## BaLaNaO3 in R3
ML-r²SCAN results
electron polaron binding energy: 158 meV

## Be3Zn3Cd4Se10 in P-43m
ML-r²SCAN results
electron polaron binding energy: 16 meV

## Li3In3Cu4Ge3Te12S2 in R-3m
ML-r2SCAN+rVV10 and r2SCAN results
electron polaron binding energy: 10 meV

## NaCuCrO4 in P63
ML-r²SCAN results
electron polaron binding energy: 182 meV

## Cd6RhGa(BO3)6 in R-3
ML-r²SCAN results
electron polaron binding energy: 155 meV

## Sr2CaTe3 in P-3m1
ML-r2SCAN+rVV10 and r2SCAN results
electron polaron binding energy: 30 meV

## Sr2GaN2I in R-3m
ML-r²SCAN results
electron polaron binding energy: 46 meV

## Si2O3Te in P21
ML-r²SCAN results
electron polaron binding energy: 122 meV